According to ML-DD-RSH-CAM, Al incorporated on the Ge sublattice in germanium dioxide (GeO2) (Pbcn, no. 60) (remark: further charges may be stable) has an ε(0/−1) − E_v of 1.82 eV.

At the ML-HSE06 level, a N antisite on the Al site in Al2GaN3 (Cm, no. 8) (remark: further charges may be stable) shows an ε(0/−1) − E_v of 2.65 eV.

According to ML-r2SCAN with HSE06 band edges, Nb incorporated on the Zr sublattice in ordered Hf0.75Zr0.25O2 (P-1, no. 2) (remark: further charges may be stable) has an ε(0/−1) − E_v of 4.29 eV.

According to ML-DD-RSH-CAM, C incorporated on the As sublattice in As4MgSi2Zn (I-4, no. 82) (remark: further charges may be stable) has an ε(0/−1) − E_v of 0.04 eV.

According to ML-HSE06, a H vacancy in H13LiMg4Ru2 (P63/mmc, no. 194) (remark: further charges may be stable) has an ε(0/−1) − E_v of 3.59 eV.

At the ML-HSE06 level, Ru on Zn's site in CdZnO2 (P3m1) (remark: further charges may be stable) shows an ε(0/−1) − E_v of 2.17 eV.

According to ML-HSE06, N incorporated on the Te sublattice in stannite CdCu2GeTe4 (remark: further charges may be stable) has an ε(0/−1) − E_v of 0.04 eV.

According to ML-r2SCAN+rVV10 with HSE06 band edges, an Ag vacancy in AgBeCuSn4Te13Tl6 (I-4, no. 82) (remark: further charges may be stable) has an ε(0/−1) − E_v of 0.00 eV.